Surrogate-model predictions

With ML-estimated r²SCAN+rVV10, we obtain for RuGe(100) on top of OsSi(100) a work of separation of 4.9 J/m².
With ML-estimated r²SCAN+rVV10, we obtain for MoSi2(001) on top of LiO(10-10) (remark: this method failed a lab check: work of separation) a work of separation of 0.7 J/m².
Calculations on Ir4Si5(001) on top of CaZn2P2(0001) with ML-estimated r²SCAN+rVV10 (remark: this method failed a lab check: work of separation) yield a work of separation of 1.7 J/m².
Calculations on Ta(110) on top of triclinic HfZrO4(001) [baddeleyite (001)] with ML-estimated r²SCAN+rVV10 (remark: this method failed a lab check: work of separation) yield a work of separation of 2.6 J/m².
Calculations on P63/mmc Nb2AlC(10-10) on Pbcn W2C(101) with ML-estimated r²SCAN+rVV10 yield a work of separation of 4.2 J/m².
Calculations on P6/mmm ThIr5(11-21) on P-31c Ti3O(0001) with ML-estimated r²SCAN+rVV10 yield a work of separation of 5.7 J/m².
With ML-estimated r²SCAN+rVV10, we obtain for Hf2Te(100) on top of Nb5Ge3(110) a work of separation of 2.6 J/m².
With ML-estimated r²SCAN+rVV10, we obtain for BaAgP(10-10) on top of InAs(100) a work of separation of 1.1 J/m².